Rough figures, taken from calculations and perturbed at random

Crystal & Case & Functional & Remark & Binding energy (Fermi level at the host's own trapped hole's level) [eV] \\
\hline
monoclinic ZrO2 & nearest-neighbor pair of Ge replacing a Zr atom and Al on the Zr site & approximate HSE06 & the host may rearrange around Al_Zr–Ge_Zr(+2); the host may rearrange around Al_Zr(+1) & 0.57 \\